Rough figures, taken from calculations and perturbed at random

V_{Co}-mediated Ti_{Co} diffusion in fluorite-type CoSi2 was studied in approximate r²SCAN, where its migration energy (Em) for three-dimensional transport equals 2.49 eV.
Within approximate HSE06, Ca_{Al}-V_{Al} in wurtzite AlN (remark: the host may rearrange around Ca_Al–v_Al(0); the host may rearrange around Ca_Al–v_Al(-1); Ca_Al–v_Al can rearrange into a lower defect) is found to have a (0/-1) charge transition level above the VBM of 2.08 eV.
Within approximate HSE06, H_{i}-H_{i} in zinc-blende ZnTe is found to have an Eb for p-type limit, EF = Ev (positive means attraction) of 0.33 eV.
Si_{Hf}-Zr_{Hf} in polar orthorhombic HfO2 in Pca2_1, #29 was studied in approximate HSE06, where its (-1/-2) charge transition level above the VBM equals 5.5 eV.